Machine-learning estimates for possibly hypothetical materials (not simulated directly):

BaLa2PdO5 (P4/mbm), N dopant on an O site, growth conditions giving the lowest defect formation energy
functional: ML-r2SCAN with HSE06 band edges
remark: further charges may be stable
formation energy with Fermi level in mid gap: 3.04 eV